## Ru (P63/mmc), dilute Ga solute
ML-r2SCAN results
solution energy referenced to the solute's elemental chemical potential: -0.06 eV